ML-r2SCAN shifted to the HSE06 gap gives V3Si4PbO13 [P321] a maximum theoretical PV efficiency for a 0.5-micrometer-thick absorber (direct absorption only) of 8.2 %.
ML-r2SCAN+rVV10 shifted to the HSE06 gap predicts that ordered Rb<sub>2</sub>NaAl<sub>0.25</sub>In<sub>0.75</sub>P<sub>2</sub> [Ibam] has a maximum theoretical PV efficiency for a 0.5-micrometer-thick absorber (direct absorption only) of 20.9 %.